amorphous P45W33La22 oxynitride with 50% N was studied in ML-r2SCAN (remark: a learned potential made the glass), where its static dielectric constant equals 14.0.
Within ML-r2SCAN, amorphous Ta–Zn–Nb–O (22.1 at.% Ta, 5.9 at.% Zn, 3.1 at.% Nb and 68.9 at.% O) (remark: a learned potential made the glass) is found to have a static dielectric constant of 19.0.
Within ML-r2SCAN, amorphous B–Te–P–O (28.8 at.% B, 4.5 at.% Te, 4.1 at.% P and 62.5 at.% O) (remark: a learned potential made the glass) is found to have a static dielectric constant of 5.31.
amorphous Al–Si–Hf–O (17.8 at.% Al, 15.6 at.% Si, 2.9 at.% Hf and 63.7 at.% O) was studied in ML-r2SCAN (remark: a learned potential made the glass), where its static dielectric constant equals 6.65.
amorphous Ti–Ta–Bi–O (18.7 at.% Ti, 8.5 at.% Ta, 5.6 at.% Bi and 67.2 at.% O) was studied in ML-r2SCAN (remark: a learned potential made the glass), where its static dielectric constant equals 27.9.
amorphous TiSnTe (atomic ratio Ti:Sn:Te = 19:5:76) was studied in ML-r2SCAN (remark: a learned potential made the glass), where its static dielectric constant equals 32.2.
Within ML-r2SCAN, amorphous Si–In–Mg–O (22.9 at.% Si, 11.1 at.% In, 1.8 at.% Mg and 64.2 at.% O) (remark: a learned potential made the glass) is found to have a static dielectric constant of 7.17.
Within ML-r2SCAN, amorphous B–Mg–O (24.9 at.% B, 18.8 at.% Mg and 56.2 at.% O) (remark: a learned potential made the glass) is found to have a static dielectric constant of 6.46.
Within ML-r2SCAN, amorphous Si–Ca–Al–Y–O–N (24.4 at.% Si, 6.6 at.% Ca, 3.9 at.% Al, 3.9 at.% Y, 50.3 at.% O and 11 at.% N) (remark: a learned potential made the glass) is found to have a static dielectric constant of 8.2.
amorphous W87Nb13 oxynitride with 46% N was studied in ML-r2SCAN (remark: a learned potential made the glass), where its static dielectric constant equals 18.9.
amorphous GeAsSe (atomic ratio Ge:As:Se = 51:17:32) was studied in ML-r2SCAN (remark: a learned potential made the glass), where its static dielectric constant equals 20.5.
Within ML-r2SCAN, amorphous SiN0.852 (ρ = 2.854 g/cm³) (remark: a learned potential made the glass) is found to have a static dielectric constant of 11.0.
Within ML-r2SCAN, amorphous Ta–Ge–Ti–O (22.2 at.% Ta, 5.3 at.% Ge, 2.1 at.% Ti and 70.4 at.% O) (remark: a learned potential made the glass) is found to have a static dielectric constant of 16.3.
amorphous SnMgSbSe (atomic ratio Sn:Mg:Sb:Se = 11:9:15:65) was studied in ML-r2SCAN (remark: a learned potential made the glass), where its static dielectric constant equals 19.0.
Within ML-r2SCAN, amorphous Ge28Ta7P65 (remark: a learned potential made the glass) is found to have a static dielectric constant of 16.6.
Within ML-r2SCAN, amorphous Zr37Nb28Y23Lu12 oxide (remark: a learned potential made the glass) is found to have a static dielectric constant of 21.7.
Within ML-r2SCAN, amorphous SiCN:H (86 at.% Si, 5 at.% C, 5 at.% N and 4 at.% H, ρ = 2.258 g/cm³) (remark: a learned potential made the glass) is found to have a static dielectric constant of 16.3.
Within ML-r2SCAN, amorphous Al–Lu–B–Sc–O (24.8 at.% Al, 6.8 at.% Lu, 5.2 at.% B, 3.2 at.% Sc and 60 at.% O) (remark: a learned potential made the glass) is found to have a static dielectric constant of 9.6.
amorphous Si–Ca–La–O–N (27.3 at.% Si, 6.1 at.% Ca, 4.5 at.% La, 51.6 at.% O and 10.6 at.% N) was studied in ML-r2SCAN (remark: a learned potential made the glass), where its static dielectric constant equals 8.6.
amorphous Si79C11B10 at 2.123 g/cm³ was studied in ML-r2SCAN (remark: a learned potential made the glass), where its static dielectric constant equals 17.7.
Within ML-r2SCAN, amorphous Zr77Mo16La7 oxide (remark: a learned potential made the glass) is found to have a static dielectric constant of 22.4.
amorphous La–Ga–O (34.4 at.% La, 5.6 at.% Ga and 60 at.% O) was studied in ML-r2SCAN (remark: a learned potential made the glass), where its static dielectric constant equals 24.8.
Within ML-r2SCAN, amorphous Hf–La–Al–O (24.9 at.% Hf, 7.4 at.% La, 2.8 at.% Al and 65 at.% O) (remark: a learned potential made the glass) is found to have a static dielectric constant of 19.7.
amorphous Al–In–Zn–O (17 at.% Al, 12.8 at.% In, 12.8 at.% Zn and 57.4 at.% O) was studied in ML-r2SCAN (remark: a learned potential made the glass), where its static dielectric constant equals 11.8.
amorphous Al79Hf16Nb5 oxide was studied in ML-r2SCAN (remark: a learned potential made the glass), where its static dielectric constant equals 11.1.
Within ML-r2SCAN, amorphous Zn–B–O–N (31.1 at.% Zn, 19 at.% B, 30.4 at.% O and 19.5 at.% N) (remark: a learned potential made the glass) is found to have a static dielectric constant of 10.2.
amorphous Nb70Ti30 oxide was studied in ML-r2SCAN (remark: a learned potential made the glass), where its static dielectric constant equals 26.5.
amorphous As62H38 at 2.182 g/cm³ was studied in ML-r2SCAN (remark: a learned potential made the glass), where its static dielectric constant equals 13.0.
amorphous Ta–Al–O (27.95 at.% Ta, 0.86 at.% Al and 71.18 at.% O) was studied in ML-r2SCAN (remark: a learned potential made the glass), where its static dielectric constant equals 18.6.
Within ML-r2SCAN, amorphous Sb83Zn17 oxide (remark: a learned potential made the glass) is found to have a static dielectric constant of 14.7.
amorphous In–Ga–Pb–Sn–O (23.2 at.% In, 7.2 at.% Ga, 4.8 at.% Pb, 4.8 at.% Sn and 60 at.% O) was studied in ML-r2SCAN (remark: a learned potential made the glass), where its static dielectric constant equals 16.3.
amorphous Al–Hf–O (33.9 at.% Al, 5.1 at.% Hf and 61 at.% O) was studied in ML-r2SCAN (remark: a learned potential made the glass), where its static dielectric constant equals 9.9.